In2O5Zn2 (#46), tin atom occupying an indium lattice site; ML-DD-RSH-CAM (remark: further charges may be stable); (+/0) donor level above the valence band 3.20 eV
tin nitride (#227), niobium atom occupying a tin lattice site; ML-HSE06 (remark: further charges may be stable); (+/0) donor level above the valence band 1.60 eV
ordered Al0.75Ga0.25N (#8), aluminum vacancy; ML-r2SCAN with HSE06 band edges (remark: further charges may be stable); (+/0) donor level above the valence band 1.41 eV
AlNO2Zn2 (#36), nitrogen-on-oxygen antisite defect; ML-r2SCAN with HSE06 band edges (remark: further charges may be stable); (+/0) donor level above the valence band 0.54 eV
SrTb2O4 (Pnma), interstitial Tb; ML-DD-RSH-CAM (remark: further charges may be stable; 4f levels left out); (+/0) donor level above the valence band 5.80 eV
GeN6Sr7 (#60), carbon atom occupying a nitrogen lattice site; ML-r2SCAN with HSE06 band edges (remark: further charges may be stable); (+/0) donor level above the valence band 0.75 eV
Si (Fd-3m), interstitial H; ML-r2SCAN (remark: further charges may be stable); (+/0) donor level above the valence band 0.72 eV
Ba3Zr2O7 (Fmm2), Nb on Zr's site; ML-HSE06 (remark: further charges may be stable); (+/0) donor level above the valence band 3.91 eV
ordered Mg0.2Cd0.8Se (#160), selenium vacancy; ML-HSE06 (remark: further charges may be stable); (+/0) donor level above the valence band 1.12 eV
Sr2CO4 (I4/mmm), Cl on O's site; ML-r2SCAN with HSE06 band edges (remark: further charges may be stable); (+/0) donor level above the valence band 3.78 eV
BeP2Si (#29), phosphorus self-interstitial; ML-r2SCAN+rVV10 with HSE06 band edges (remark: further charges may be stable); (+/0) donor level above the valence band 0.95 eV
Mo2O7Pb (#4), hydrogen interstitial; ML-HSE06 (remark: further charges may be stable); (+/0) donor level above the valence band 2.78 eV
BaHfN2 (#129), nitrogen vacancy; ML-r2SCAN with HSE06 band edges (remark: further charges may be stable); (+/0) donor level above the valence band 2.28 eV
Bi5O7(BrO3) (P21/c), Bi vacancy; ML-r2SCAN with HSE06 band edges (remark: further charges may be stable); (+/0) donor level above the valence band 1.21 eV
antimony trioxide (#114), hydrogen interstitial; ML-HSE06 (remark: further charges may be stable); (+/0) donor level above the valence band 2.69 eV
As4Ca3Cu2Zn2 (#164), magnesium atom occupying a calcium lattice site; ML-HSE06 (remark: further charges may be stable); (+/0) donor level above the valence band 0.01 eV
Cs3IO5 (#63), sulfur atom occupying an oxygen lattice site; ML-r2SCAN with HSE06 band edges (remark: further charges may be stable); (+/0) donor level above the valence band 1.83 eV
AgIO6Pt (#163), oxygen self-interstitial; ML-HSE06 (remark: further charges may be stable); (+/0) donor level above the valence band 0.44 eV
AgO2Rh (#166), rhodium self-interstitial; ML-r2SCAN with HSE06 band edges (remark: further charges may be stable); (+/0) donor level above the valence band 1.10 eV
GaNOZn (#156), gallium-on-zinc antisite defect; ML-r2SCAN with HSE06 band edges (remark: further charges may be stable); (+/0) donor level above the valence band 2.51 eV
MnZnP7 (P1), Zn on Mn's site; ML-HSE06 (remark: further charges may be stable); (+/0) donor level above the valence band 0.27 eV
Bi2CN4 (#41), bismuth vacancy; ML-HSE06 (remark: further charges may be stable); (+/0) donor level above the valence band 0.64 eV
β-tellurium trioxide, hafnium atom occupying an oxygen lattice site; ML-r2SCAN with HSE06 band edges (remark: further charges may be stable); (+/0) donor level above the valence band 2.73 eV
InLa3S6 (#146), indium-on-sulfur antisite defect; ML-r2SCAN with HSE06 band edges (remark: further charges may be stable); (+/0) donor level above the valence band 2.39 eV
AlFe2S4Si (#31), silicon-on-aluminum antisite defect; ML-r2SCAN with HSE06 band edges (remark: further charges may be stable); (+/0) donor level above the valence band 1.31 eV
calcium orthogermanate (#33), oxygen self-interstitial; ML-r2SCAN with HSE06 band edges (remark: further charges may be stable); (+/0) donor level above the valence band 1.13 eV
Mg2Cd3Hg3Te8 (P-43m), Er on Hg's site; ML-r2SCAN+rVV10 with HSE06 band edges (remark: further charges may be stable; 4f levels left out); (+/0) donor level above the valence band 1.26 eV
CdZnTe2 (P3m1), Al on Zn's site; ML-r2SCAN+rVV10 with HSE06 band edges (remark: further charges may be stable); (+/0) donor level above the valence band 1.69 eV
gallium arsenide (#216), tellurium atom occupying an arsenic lattice site; ML-HSE06 (remark: further charges may be stable); (+/0) donor level above the valence band 1.40 eV
LaO9V3 (#11), lithium interstitial; ML-HSE06 (remark: further charges may be stable); (+/0) donor level above the valence band 2.85 eV
GaK6Na3Sb4 (#194), europium atom occupying a sodium lattice site; ML-r2SCAN+rVV10 with HSE06 band edges (remark: further charges may be stable); (+/0) donor level above the valence band 1.13 eV